Surrogate-model predictions

Within ML-estimated HSE06 hybrid DFT, a pair made of a Ge dopant on a Si site and an interstitial Cr atom in 4H-silicon carbide (remark: shallow levels aren't counted) is found to have a transition level above valence band (0/-1) of 2.96 eV.